Estimated by a model fitted to DFT

ML-predicted hybrid DFT (HSE06) predicts that a pair made of a Sc-on-Hf substitution and a Ta-on-Hf substitution in monoclinic hafnium oxide [P2₁/c] has an association energy ((Sc(Hf)–Ta(Hf))⁻¹ from Sc(Hf)⁻¹ + Ta(Hf)⁰, isolated defects minus complex) of 0.06 eV.